ML-r²SCAN predicts that Mg3Ag3Sn [P63/m, no. 176] has a position of the lowest plasmon resonance of 10.3 eV. ML-r2SCAN+rVV10 gives the (0 0 1) Ag2BeSiTe4 surface [I-42m, no. 121] an estimated surface band gap of 0.44 eV. ML-r²SCAN gives Mg3InC [Pm-3m, no. 221] a volume-specific absorption cross-section σ_abs/V of a small sphere in H₂O (400–700 nm) of 22.0 μm²/μm³. ML-r²SCAN predicts that ScNbW4 [R3m, no. 160] has a spectral width of the hyperbolic regime of 0.000 eV. ML-PBEsol gives ZnPbTi2O6 [P-1, no. 2] a ρ of 6.31 g/cc. ML-r²SCAN predicts that Hf3Tl2B4 [P-6m2, no. 187] has a ħω_p,min of 2.69 eV. ML-r2SCAN + spin-orbit coupling predicts that MgTiSi2O7 [R3m, no. 160] has a SOC-induced conduction-band spin splitting of 0.0 meV. ML-r²SCAN predicts that SrCu2Ga2Al [Cmcm] has an energy gain of the FM state over the most stable alternative spin configuration of -2 meV per magnetic atom.